Gd1 Nb1 Ni2 (P4/mmm, #123)
functional: ML-r²SCAN
average imaginary part of the interband relative permittivity (800–2500 nm): 39

Ba1 Cu4 In8 (I4/mmm, #139)
functional: ML-r²SCAN
average imaginary part of the interband relative permittivity (800–2500 nm): 71

Ga8 Sn3 Tb3 (Immm, #71)
functional: ML-r²SCAN
average imaginary part of the interband relative permittivity (800–2500 nm): 62

Al1 Au1 In1 Y1 (Cmmm, #65)
functional: ML-r²SCAN
average imaginary part of the interband relative permittivity (800–2500 nm): 33

In8 Rh13 Sc5 Y7 (P3m1, #156)
functional: ML-r²SCAN
average imaginary part of the interband relative permittivity (800–2500 nm): 39

Ni3 Pu4 Ru1 (Pm, #6)
functional: ML-r²SCAN
average imaginary part of the interband relative permittivity (800–2500 nm): 50

Ba1 Ir4 P4 Zr2 (Pm, #6)
functional: ML-r²SCAN
average imaginary part of the interband relative permittivity (800–2500 nm): 19

Au3 Mg2 Pt5 (Cmcm, #63)
functional: ML-r²SCAN
average imaginary part of the interband relative permittivity (800–2500 nm): 46

In1 Sn2 (P6222, #180)
functional: ML-r²SCAN
average imaginary part of the interband relative permittivity (800–2500 nm): 87

Bi3 Ga1 Pd4 Y2 (P-4m2, #115)
functional: ML-r²SCAN
average imaginary part of the interband relative permittivity (800–2500 nm): 33

HfLi4Ni4 (I4/mmm)
functional: ML-r²SCAN
average imaginary part of the interband relative permittivity (800–2500 nm): 34

Al3 Sc2 Sn1 (P4332, #212)
functional: ML-r²SCAN
average imaginary part of the interband relative permittivity (800–2500 nm): 43

Cu2Ag2Zn3 (C2/m)
functional: ML-r²SCAN
average imaginary part of the interband relative permittivity (800–2500 nm): 21

Al2 La4 Mo1 Pt1 Zn1 Zr1 (R3, #146)
functional: ML-r²SCAN
average imaginary part of the interband relative permittivity (800–2500 nm): 44

La1 Pt9 Ti2 (P4/mmm, #123)
functional: ML-r²SCAN
average imaginary part of the interband relative permittivity (800–2500 nm): 29

Al2 Pd9 Se1 (P4/mmm, #123)
functional: ML-r²SCAN
average imaginary part of the interband relative permittivity (800–2500 nm): 45

Ca2 Cu1 Mg2 (Cmc21, #36)
functional: ML-r²SCAN
average imaginary part of the interband relative permittivity (800–2500 nm): 46

Cd1 Cu1 Pd2 (Fdd2, #43)
functional: ML-r²SCAN
average imaginary part of the interband relative permittivity (800–2500 nm): 25

Cr1 Cu1 Fe1 Ta1 (F-43m, #216)
functional: ML-r²SCAN
average imaginary part of the interband relative permittivity (800–2500 nm): 44

Co4 Mg3 Si4 (I-43m, #217)
functional: ML-r²SCAN
average imaginary part of the interband relative permittivity (800–2500 nm): 27

Ta2Ga2Mn (C2/c)
functional: ML-r²SCAN
average imaginary part of the interband relative permittivity (800–2500 nm): 36

Nb1 Pd1 Ta1 (P21/m, #11)
functional: ML-r²SCAN
average imaginary part of the interband relative permittivity (800–2500 nm): 46

Ga2 Te1 (P-1, #2)
functional: ML-r2SCAN+rVV10
average imaginary part of the interband relative permittivity (800–2500 nm): 15

Ga2 Pd1 Sr1 (Pnma, #62)
functional: ML-r²SCAN
average imaginary part of the interband relative permittivity (800–2500 nm): 35

Rh6AgZn12 (R-3)
functional: ML-r²SCAN
average imaginary part of the interband relative permittivity (800–2500 nm): 39

Mg5FeCo4 (P4/mmm)
functional: ML-r²SCAN
average imaginary part of the interband relative permittivity (800–2500 nm): 36

Ba1 Ni5 Sb3 (Cmce, #64)
functional: ML-r²SCAN
average imaginary part of the interband relative permittivity (800–2500 nm): 38

Co1 Ir1 La9 Pd1 Pt2 (P2/m, #10)
functional: ML-r²SCAN
average imaginary part of the interband relative permittivity (800–2500 nm): 35

Au2 Sc1 Y2 (I222, #23)
functional: ML-r²SCAN
average imaginary part of the interband relative permittivity (800–2500 nm): 41

P5 Rh3 Ti2 Zn2 (Cmmm, #65)
functional: ML-r²SCAN
average imaginary part of the interband relative permittivity (800–2500 nm): 31

HfRhMn2 (Cmcm)
functional: ML-r²SCAN
average imaginary part of the interband relative permittivity (800–2500 nm): 37

Fe1 Ge2 Pd1 Sr1 (I-4m2, #119)
functional: ML-r²SCAN
average imaginary part of the interband relative permittivity (800–2500 nm): 26